We used a machine-learned model to estimate what the named method would give for every value below; these are not calculations or measurements. Some random noise has been added.

[ML-estimated r2SCAN+rVV10] The relaxed film-substrate work of separation for W(110) in contact with Hf-ended orthorhombic perovskite-type SrHfO3(101) across an interface containing 3.0 C atoms per square nanometre (remark: this method failed a lab check: a work of adhesion's change between two substrates) is 1.3 J/m².
In the case of silicon containing interstitial W attached to the S4V cluster, the trapping energy (energy released when the neutral cluster binds one more neutral interstitial) from ML-estimated HSE06 is about 0.7 eV.
The interface segregation energy for interstitial Co at the buried interface of RhO2-covered Si(110) (remark: an idealized interface), according to ML-estimated r2SCAN, is -0.4 eV.
Within ML-estimated HSE06, the neutral-state binding energy for F occupying one S site and Al at an interstitial site in adjacent positions in the ZnS lattice comes to 2.5 eV.
With exchange and correlation described by ML-estimated HSE06, the pair binding energy (energy of the isolated neutral defects minus that of the neutral pair) for the 1NN complex of one As atom in place of a host N atom with the Ni-on-Ga substitution in GaN (P63mc) is 2.2 eV.
Note on the Si monovacancy in the first coordination shell of a single Fe atom replacing Si in orthorhombic Si2N2O: binding energy (drop in energy from two distant neutral defects to one neutral pair) with ML-estimated HSE06 is 3.15 eV.
For W(110) on orthorhombic perovskite-type LaScO3(100) with a sheet density of 6.6e14 C atoms per cm² where the two meet (remark: not checked against measurements), the separation energy per unit area (after relaxation, impurity kept on the side that minimizes the energy) at the ML-estimated r2SCAN level of theory is about 1.23 J/m2.
The ML-estimated HSE06 result for the binding energy (neutral pair relative to its separate neutral parts, positive if bound) of the Bi-on-O substitution and a single Na interstitial side by side in β-Ga2O3 is about 1.2 eV.
In ML-estimated HSE06, the neutral-pair binding energy associated with a vacant Ge site as a nearest neighbour of one La atom in place of a host Si atom in SiGe, ordered as zinc blende (the real alloy is random) is about 3.0 eV.
ML-estimated r2SCAN puts the relaxed interfacial work of separation for an overlayer of Al3Sc(111) on rock salt-type ZrC(001) with an amount of B equivalent to 2/3 ML at the buried interface (remark: not checked against measurements) at about 2.63 J/m2.
Our ML-estimated r2SCAN estimate of the relaxed work of separation for B-ended aluminium diboride-type HfB2(0001) coated with Sn(100), with N at 6.9 atoms per nm² at the boundary (remark: not checked against measurements) is 1.3 J/m².
Based on ML-estimated r2SCAN, the segregation energy (final minus initial energy as the dopant leaves the semiconductor interior for the best interface site) for the Re/Si(001) interface with an extra Pt atom between lattice sites (remark: an idealized interface) is estimated at -2.80 eV.
ML-estimated r2SCAN+rVV10 predicts the relaxed work of adhesion for Cu(001) on RuO2(100) (rutile structure) with an amount of B equivalent to 0.38 ML between them (remark: this method has passed no lab check, and failed one on pairs that react) to be 1.6 J/m².
